Rough figures, taken from calculations and perturbed at random

- wurtzite GaN [P6₃mc, #186], Ga–Sc complex (Gaᵢ–Sc_Ga): approximate HSE06 hybrid DFT (remark: the host may rearrange around Sc_Ga–Ga_i(0)) binding energy (positive if they attract) (between neutral defects) 0.23 eV
- tetragonal GeO₂, Si–Al complex (SiGe–AlGe): approximate HSE06 hybrid DFT binding energy (positive if they attract) (Al_Ge(-1) + Si_Ge(0) → Al_Ge–Si_Ge(-1)) -0.13 eV
- monoclinic HfO₂, W–Mg complex (WHf–MgHf): approximate HSE06 hybrid DFT binding energy (positive if they attract) (Mg_Hf(-2) + W_Hf(0) → Mg_Hf–W_Hf(-2)) -0.05 eV
- anatase (TiO₂), vacancy–Mg complex (VO–MgTi): approximate HSE06 hybrid DFT binding energy (positive if they attract) (between neutral defects) 5.29 eV
- α-Al₂O₃, O–C complex (Oᵢ–C_Al): approximate HSE06 hybrid DFT binding energy (positive if they attract) (C_Al(-1) + O_i(-2) → C_Al–O_i(-3)) 2.11 eV
- β-Ga₂O₃, vacancy–N complex (VO–NO): approximate HSE06 hybrid DFT binding energy (positive if they attract) (N_O(0) + v_O(+2) → N_O–v_O(+2)) -0.03 eV
- monoclinic ZrO₂, Sc–Cl complex (ScZr–ClO): approximate HSE06 hybrid DFT transition level above valence band (0/-1) 4.57 eV
- HfZrO₄ [Pc, #7], vacancy–Ta complex (VZr–TaHf), an ordered alloy: approximate HSE06 hybrid DFT (remark: Ta_Hf–v_Zr can rearrange into a lower defect; v_Zr can rearrange into a lower defect) binding energy (positive if they attract) (Ta_Hf(0) + v_Zr(-4) → Ta_Hf–v_Zr(-4)) 0.02 eV
- zinc blende SiGe, F–C complex (Fᵢ–C_Si), an ordered alloy: approximate HSE06 hybrid DFT (remark: C_Si–F_i(+1) can rearrange into a lower defect; C_Si(0) can rearrange into a lower defect; F_i(+1) can rearrange into a lower defect; F_i can rearrange into a lower defect) binding energy (positive if they attract) (C_Si(0) + F_i(+1) → C_Si–F_i(+1)) 0.43 eV
- quartz (SiO₂) [P3₂21, #154], Mg–Al complex (MgSi–AlSi): approximate HSE06 hybrid DFT (remark: Al_Si–Mg_Si(-3) may not be converged) binding energy (positive if they attract) (Al_Si(-1) + Mg_Si(-2) → Al_Si–Mg_Si(-3)) -1.86 eV
- bixbyite In₂O₃, W–C complex (WIn–CO): approximate HSE06 hybrid DFT (remark: C_O–W_In(+7) has rearranged away from the named sites; the host may rearrange around C_O–W_In(+7); C_O–W_In(+7) may not be converged; the host may rearrange around C_O(+4); a level of C_O–W_In may be missing) binding energy (positive if they attract) (C_O(+4) + W_In(+3) → C_O–W_In(+7)) -4.02 eV
- diamond cubic Si, Cu–B complex (Cuᵢ–B_Si): approximate HSE06 hybrid DFT binding energy (positive if they attract) (B_Si(-1) + Cu_i(+1) → B_Si–Cu_i(0)) 0.21 eV